Surrogate-model predictions

Crystal & Functional & Remark & Ideal work of separation (W_sep) [J/m²] \\
\hline
orthorhombic Ca3VN3(010) covered by C40 TaGe2(0001) & ML-predicted r²SCAN+rVV10 & this method failed a lab check: work of separation & 1.8 \\
tetragonal FeF2(110) covered by half-Heusler ThNiSn(100) & ML-predicted r²SCAN+rVV10 & - & 1.5 \\
Pbcm PbO(100) on P42/mnm TiO2(110) & ML-predicted r²SCAN+rVV10 & - & 0.4 \\
rhombohedral Ti2O3(01-12) covered by monoclinic MoO2(010) & ML-predicted r²SCAN+rVV10 & - & 1.9 \\
monoclinic HgCdO2(11-1) covered by bcc V(110) & ML-predicted r²SCAN+rVV10 & this method failed a lab check: work of separation & 4.1 \\
Pm-3m MgAu(111) on P63/mcm Sc5Ge3(0001) & ML-predicted r²SCAN+rVV10 & - & 2.8 \\
fluorite-type PtIn2(111) covered by cubic Ir(111) & ML-predicted r²SCAN+rVV10 & - & 2.8 \\
trigonal Hf2N2S(0001) covered by trigonal Ge2Sb2Te5(0001) & ML-predicted r²SCAN+rVV10 & - & 0.3 \\